1. HfSi–ZrO2 interface: ML-r2SCAN meta-GGA (remark: a learned potential made the glass; this method failed a lab check) EWF 3.8 eV
2. Ca3Sn–HfO2 interface: ML-r2SCAN meta-GGA (remark: a learned potential made the glass; this method failed a lab check) EWF 3.2 eV
3. ReMo–HfO2 interface: ML-r2SCAN meta-GGA (remark: a learned potential made the glass; this method failed a lab check) EWF 3.9 eV
4. Pb3Y on amorphous HfO2 with 2 O/nm² between them: ML-r2SCAN meta-GGA (remark: a learned potential made the glass; this method failed a lab check) EWF 3.9 eV
5. AgMo on amorphous ZrO2: ML-r2SCAN meta-GGA (remark: a learned potential made the glass; this method failed a lab check) EWF 3.9 eV
6. Ag3Hf on amorphous SiO2: ML-r2SCAN meta-GGA (remark: a learned potential made the glass; this method failed a lab check) EWF 3.9 eV
7. crystalline VPdN2–HfSiO4 interface: ML-r2SCAN meta-GGA (remark: a learned potential made the glass; this method failed a lab check) EWF 4.6 eV
8. Mg3Hf–HfO2 interface, interfacial oxygen 4.5 nm⁻²: ML-r2SCAN meta-GGA (remark: a learned potential made the glass; this method failed a lab check) EWF 3.4 eV
9. crystalline TaWN2–Al2O3 interface: ML-r2SCAN meta-GGA (remark: a learned potential made the glass; this method failed a lab check) EWF 4.8 eV
10. crystalline Ti3V–Al2O3 interface: ML-r2SCAN meta-GGA (remark: a learned potential made the glass; this method failed a lab check) EWF 3.7 eV
11. Fe3La–Al2O3 interface: ML-r2SCAN meta-GGA (remark: a learned potential made the glass; this method failed a lab check) EWF 3.5 eV
12. ScTa–Al2O3 interface: ML-r2SCAN meta-GGA (remark: a learned potential made the glass; this method failed a lab check) EWF 3.5 eV
13. crystalline AuRu on amorphous SiO2: ML-r2SCAN meta-GGA (remark: a learned potential made the glass; this method failed a lab check) EWF 4.9 eV
14. TiNi–ZrO2 interface: ML-r2SCAN meta-GGA (remark: a learned potential made the glass; this method failed a lab check) EWF 3.8 eV
15. SbTa–HfSiO4 interface: ML-r2SCAN meta-GGA (remark: a learned potential made the glass; this method failed a lab check) EWF 4.8 eV
16. Ga3Ir on amorphous Al2O3 with 4.5 O/nm² between them: ML-r2SCAN meta-GGA (remark: a learned potential made the glass; this method failed a lab check) EWF 4.6 eV
17. crystalline WZrC2 on amorphous HfO2 with 7 O/nm² between them: ML-r2SCAN meta-GGA (remark: a learned potential made the glass; this method failed a lab check) EWF 4.0 eV
18. crystalline HfFe–HfO2 interface, interfacial oxygen 2 nm⁻²: ML-r2SCAN meta-GGA (remark: a learned potential made the glass; this method failed a lab check) EWF 3.7 eV
19. crystalline AlReN2–Al2O3 interface: ML-r2SCAN meta-GGA (remark: a learned potential made the glass; this method failed a lab check) EWF 4.2 eV
20. MoTi–HfSiO4 interface: ML-r2SCAN meta-GGA (remark: a learned potential made the glass; this method failed a lab check) EWF 4.0 eV
21. crystalline MoTaN2–ZrO2 interface, interfacial oxygen 2 nm⁻²: ML-r2SCAN meta-GGA (remark: a learned potential made the glass; this method failed a lab check) EWF 4.0 eV
22. AlBe–HfSiO4 interface: ML-r2SCAN meta-GGA (remark: a learned potential made the glass; this method failed a lab check) EWF 3.9 eV
23. crystalline WHfC2–HfO2 interface: ML-r2SCAN meta-GGA (remark: a learned potential made the glass; this method failed a lab check) EWF 4.0 eV
24. crystalline Ti3HfN4 on amorphous HfO2 with 4.5 O/nm² between them: ML-r2SCAN meta-GGA (remark: a learned potential made the glass; this method failed a lab check) EWF 4.8 eV